Estimates for ideal, clean interfaces

Formula; Theory; Remark; Result
hexagonal BaAg5(10-10)/β′-TaRu(101); estimated r2SCAN+rVV10; -; ideal work of separation (W_sep) 2.68 J m⁻²
half-Heusler ZrCoBi(110)/cubic TlBr(110); estimated r2SCAN+rVV10; -; ideal work of separation (W_sep) 1.14 J m⁻²
Fd-3m SrPd2(100) on R-3m Sr2NBr(0001); estimated r2SCAN+rVV10; this method failed a lab check: work of separation; ideal work of separation (W_sep) 0.66 J m⁻²
413 MAX phase AlTi4N3(0001)/γ′-Cu3Al(100); estimated r2SCAN+rVV10; -; ideal work of separation (W_sep) 4.27 J m⁻²
Sr(001) on N-ended Ta2N(0001) (ε-Fe2N structure); estimated r2SCAN+rVV10; this method has passed no lab check, and failed one on pairs that react; separation work 1.84 J m⁻²
cubic YB12(111)/cubic YIr2(111); estimated r2SCAN+rVV10; -; ideal work of separation (W_sep) 5.78 J m⁻²
rhombohedral Ni3Se2(11-20)/tetragonal AlGaAs2(001) [zincblende (100)]; estimated r2SCAN+rVV10; this method failed a lab check: work of separation; ideal work of separation (W_sep) 2.04 J m⁻²
cubic RuS2(100)/rhombohedral Al2O3(11-23); estimated r2SCAN+rVV10; -; ideal work of separation (W_sep) 0.69 J m⁻²
tetragonal Sn(110)/tetragonal Ba2ZnN2(101); estimated r2SCAN+rVV10; this method failed a lab check: work of separation; ideal work of separation (W_sep) 0.62 J m⁻²
Pt(001)/Ti-terminated Ti2GaC(0001) interface; estimated r2SCAN+rVV10; this method has passed no lab check, and failed one on pairs that react; separation work 6.73 J m⁻²
hexagonal ZrB2(11-20)/cubic Ca(100); estimated r2SCAN+rVV10; -; ideal work of separation (W_sep) 2.35 J m⁻²
Pt(001)/N-terminated MoN(11−20) interface; estimated r2SCAN+rVV10; this method has passed no lab check, and failed one on pairs that react; separation work 2.39 J m⁻²
tetragonal W5Si3(100)/MAX-phase Zr2InN(10-10); estimated r2SCAN+rVV10; -; ideal work of separation (W_sep) 1.79 J m⁻²
cubic TmMg(110)/hexagonal ScB2(10-11); estimated r2SCAN+rVV10; -; ideal work of separation (W_sep) 2.75 J m⁻²
tetragonal Cu2HgSiTe4(001)/rock-salt KH(100); estimated r2SCAN+rVV10; -; ideal work of separation (W_sep) 0.56 J m⁻²
cubic YZn(111)/cubic TiPtSn(100); estimated r2SCAN+rVV10; this method failed a lab check: work of separation; ideal work of separation (W_sep) 2.58 J m⁻²
half-Heusler NbFeSb(100)/cubic LiCl(100); estimated r2SCAN+rVV10; -; ideal work of separation (W_sep) 0.63 J m⁻²
AlB2-type YSi2(10-10)/rhombohedral TlErS2(0001); estimated r2SCAN+rVV10; this method failed a lab check: work of separation; ideal work of separation (W_sep) 0.3 J m⁻²
Fm-3m La(111) on P63/mmc Ti3SiC2(10-12); estimated r2SCAN+rVV10; -; ideal work of separation (W_sep) 2.75 J m⁻²
P213 CoSi(100) on Pm-3n Cr3Si(110); estimated r2SCAN+rVV10; -; ideal work of separation (W_sep) 4.68 J m⁻²
P-6m2 NbN(10-10) on Pmmn Cu3Al(021); estimated r2SCAN+rVV10; -; ideal work of separation (W_sep) 1.96 J m⁻²
cubic PbS(100)/orthorhombic SrHfO3(010); estimated r2SCAN+rVV10; -; ideal work of separation (W_sep) 1.36 J m⁻²
orthorhombic YSi(010)/hexagonal NbAu2(11-20); estimated r2SCAN+rVV10; -; ideal work of separation (W_sep) 2.62 J m⁻²
Pm-3m SrHg(110) on Cmcm Y3Ge4(001); estimated r2SCAN+rVV10; -; ideal work of separation (W_sep) 1.53 J m⁻²